A fitted model's guesses

1. junction between AlAs0.75P0.25 and In0.625Ga0.375P on In0.125Ga0.875As(001): ML-HSE06+SOC (remark: this method failed a lab check) electron barrier from the first layer into the second 0.0 eV
2. Ca3ZnAg2Pt6 (102) (P4/mmm): ML-r2SCAN meta-GGA surface energy 1.2 J/m²
3. a-Ti0.49Al0.29Te0.22Ox: ML-r2SCAN meta-GGA (remark: a learned potential made the glass) static dielectric constant 19
4. amorphous SiO2/HfO2 stack with a layer of tantalum oxide: ML-r2SCAN meta-GGA (remark: a learned potential made the glass; this method failed a lab check; the HfO2 is largely crystalline) threshold shift -0.22 V
5. Rb2ZrTe3 (P21/c): ML-DD-RSH-CAM with spin-orbit coupling predicted band gap 1.0 eV
6. Ni6Pt5Cu (011) (Immm): ML-r2SCAN meta-GGA work function 4.7 eV
7. SrZnGa2S5 (Pna21): ML-r2SCAN meta-GGA mean lattice thermal conductivity with one isotope of each element at 300 K by the Boltzmann equation in r2SCAN 1.3 W/(m K)
8. Gd2GaHf3N3 (Cmcm), (110) surface: ML-r2SCAN meta-GGA surface energy 1.8 J/m²
9. amorphous As22Ga10Se30Te38: ML-r2SCAN+D3 (remark: a learned potential made the glass) formation energy -0.1 eV/atom
10. CaAg2(SiO3)2 (11-20) (R-3), from the bulk band edges: ML-HSE06 hybrid DFT ionization potential 6.9 eV
11. BaSnF6(01-12) (R-3)/SnNb2O6(100) (C2/c) stack: ML-r2SCAN+rVV10 with HSE06 band edges valence offset (film less substrate) -5.6 eV
12. crystalline ZrMoC2/ZrO2, interfacial oxygen 2 nm⁻²: ML-r2SCAN meta-GGA (remark: a learned potential made the glass) unrelaxed work of separation 3.9 J/m²
13. Al2Ti2O7 (11-1) (C2/c), from the bulk band edges: ML-r2SCAN meta-GGA ionization potential 7.9 eV
14. a-Te0.41Sb0.4Ge0.11Se0.08: an ML model of a learned potential density 5.8 g/cm³
15. Ba3P2O8(01-15) (R-3m) with a Sr2Nb5O9(001) (P4/mmm) overlayer: ML-r2SCAN+rVV10 with HSE06 band edges (remark: this method failed a lab check) electron barrier 2.1 eV
16. C(0001) (P63/mmc)/CoF2(100) (P42/mnm) interface: ML-r2SCAN+rVV10 (remark: this method failed a lab check) work of separation 0.2 J/m²
17. a-In0.45Zn0.35Si0.15Sn0.05Ox: ML-r2SCAN+rVV10 (remark: a learned potential made the glass) density 5.8 g/cm³
18. Si2N2O(110) (Cmc21) with a Nb2GaC(0001) (P63/mmc) overlayer: ML-r2SCAN+rVV10 with HSE06 band edges (remark: this method failed a lab check) electron barrier 3.3 eV
19. ordered GaAs0.25P0.75 (P-43m), substitutional bismuth impurity at the gallium site, under the most favorable growth conditions for the defect: ML-r2SCAN with HSE06 band edges (remark: further charges may be stable) formation energy with Fermi level in mid gap 2.0 eV
20. Sc3Pd3P (11-1) (C2/m): ML-DFT (PBEsol) surface energy 1.4 J/m²
21. amorphous H30Zr40C30 at 2.169 g/cm³: ML-r2SCAN+rVV10 (remark: a learned potential made the glass) formation energy -0.5 eV/atom
22. bcc tungsten, Ba in dilute solid solution: ML-r2SCAN meta-GGA heat of solution from its element 7.3 eV
23. PbTiO3(100) (P4mm) with a W2C(101) (Pbcn) overlayer: ML-r2SCAN+rVV10 with HSE06 band edges (remark: this method failed a lab check) electron barrier 0.4 eV
24. Zr3Au on top of Si(100), with F segregation: ML-r2SCAN meta-GGA interface energy -1.2 J/m²
25. a-S0.42Sb0.41Te0.17: ML-r2SCAN meta-GGA (remark: a learned potential made the glass) static dielectric constant 31
26. Na3YO3 (Pm-3m): ML-r2SCAN+rVV10 bulk modulus 85 GPa
27. V4Cu3Mo3PtO22 (P-1), temperature: 300 K: ML-r2SCAN+U isotopically pure lattice thermal conductivity 2.3 W/(m K)
28. junction between GaAs0.3125Sb0.6875 and In0.6875Ga0.3125As0.5P0.5 on InAs(001): ML-HSE06+SOC (remark: this method failed a lab check) hole barrier from the first layer into the second 0.5 eV
29. Mg2Sn2As3P (C2), substitutional iron impurity at the magnesium site: ML-HSE06 hybrid DFT (remark: further charges may be stable) transition level above valence band (0/-1) 1.6 eV
30. SiO2/HfO2 (amorphous, oxide dipole layer with Pa/Nb = 75/25): ML-r2SCAN meta-GGA (remark: a learned potential made the glass; this method failed a lab check; the HfO2 is largely crystalline) threshold shift -0.20 V
31. a-Ge0.48S0.3Si0.13Te0.09: ML-r2SCAN+rVV10 (remark: a learned potential made the glass) formation energy -0.1 eV/atom
32. La solute in Al at 750 K: ML-r2SCAN meta-GGA free energy of segregation to grain boundaries -1.8 eV